compound; functional; remark; valence band offset ΔEv (positive if lower in the substrate) [eV]
C2/m Y₂Si₂O₇(110)/F4̄3m AlSb(100) heterojunction; ML-r2SCAN+rVV10 with HSE06 band edges; -; -4.5
P21/c NdSe2(100) on P21/m TiS3(001); ML-r2SCAN+rVV10 with HSE06 band edges; 4f levels left out; 0.4
P4/nmm SmSF(001)/Fm3̄m CaTe(100) heterojunction; ML-r2SCAN+rVV10 with HSE06 band edges; 4f levels left out; -1.7
C2/c Y₂SiO₅(101̄)/Pmc2₁ ScAlN₂(010) [wurtzite (10-10)] heterojunction, fit 3; ML-r2SCAN+rVV10 with HSE06 band edges; -; -2.5
Pnnm RuSb₂(101)/I4/mmm SnF₄(001) heterojunction; ML-r2SCAN+rVV10 with HSE06 band edges; -; 5.2
Pnnm FeP₂(010)/Fd3̄m C(110) heterojunction; ML-r2SCAN+rVV10 with HSE06 band edges; -; -0.1
Cc Cu₂SiSe₃(010)/Pm3̄m BaZrO₃(100) heterojunction; ML-r2SCAN+rVV10 with HSE06 band edges; -; 2.3
P3₁21 GaAsO₄(011̄2)/P2₁/c ZnAs₂(100) heterojunction; ML-r2SCAN+rVV10 with HSE06 band edges; -; -3.9
P63/mmc LiO(11-20) on F-43m InAs(110); ML-r2SCAN+rVV10 with HSE06 band edges; -; -1.9
P21/c As2Se3(010) on Pnma GeS(001), fit 2; ML-r2SCAN+rVV10 with HSE06 band edges; -; -0.6
Pnma LaInO₃(001)/I4/m Ba₂CaWO₆(001) heterojunction; ML-r2SCAN+rVV10 with HSE06 band edges; -; 0.4
P2₁/c XeF₃(010)/R3̄c Al₂O₃(0001) heterojunction; ML-r2SCAN+rVV10 with HSE06 band edges; -; -1.2
Pnma YScO3(001) on Pm-3m SrTiO3(110); ML-r2SCAN+rVV10 with HSE06 band edges; -; 0.1
Pnma Sb₂S₃(100)/P6₃mc ZnO(101̄0) heterojunction; ML-r2SCAN+rVV10 with HSE06 band edges; -; 1.2
R-3c AlF3(10-14) on Pm-3m ScF3(110); ML-r2SCAN+rVV10 with HSE06 band edges; -; -0.4
Fm-3m SrF2(110) on P31c Si3N4(10-10); ML-r2SCAN+rVV10 with HSE06 band edges; -; -3.8